# Output of a DFT surrogate for real and hypothetical materials

[ML-r²SCAN+U, averaged at 300 K] Zn3Cu2O4 (space group P1, triclinic): avg. mh* = 2.89 m_e
[ML-HSE06 + spin-orbit coupling] AlHgCuTe3 (space group Cm, monoclinic): hole effective mass mp* = 0.36 m_e
[ML-r²SCAN+U] Sr2Mg7O11 (space group I41/amd): hole effective mass mp* = 3.5 m_e
[ML-r²SCAN] VO2F (space group Cc, monoclinic): hole effective mass mp* = 3.6 m_e
[ML-r²SCAN+rVV10] GeFCl (space group P3m1, trigonal): hole effective mass mp* = 1.69 m_e
[ML-r²SCAN+rVV10] Ba2Sb2O2Te3 (space group C2/m, monoclinic): hole effective mass mp* = 0.272 m_e
[ML-r²SCAN+U] PuCoNiO5 (space group C2/c, monoclinic): hole effective mass mp* = 3.7 m_e
[ML-r²SCAN] ScSb2O4I (space group P4/mmm, tetragonal): hole effective mass mp* = 0.52 m_e
[ML-r²SCAN] TiCaTeO6 (space group P-31c, trigonal): hole effective mass mp* = 6.5 m_e
[ML-r²SCAN+rVV10] NbCa3Se4O4 (space group P21/c, monoclinic): hole effective mass mp* = 1.72 m_e
[ML-r²SCAN] MoLu2Ba4SeO12 (space group P1, triclinic): hole effective mass mp* = 2.29 m_e
[ML-r²SCAN+rVV10] K3Rb9Li6U4Sn2Se24 (space group C2/m): hole effective mass mp* = 6.6 m_e
[ML-r²SCAN] Al2PbAs2O7 (space group R32, rhombohedral): hole effective mass mp* = 4.1 m_e
[ML-r²SCAN+U] Ra2SrMoO6 (space group R-3): hole effective mass mp* = 3.6 m_e
[ML-r²SCAN+rVV10] C12H14Cl2CuN2 (space group P1, triclinic): hole effective mass mp* = 16.4 m_e
[ML-r²SCAN+rVV10] C8H34Al2N6O16P4 (space group P-1): hole effective mass mp* = 16.0 m_e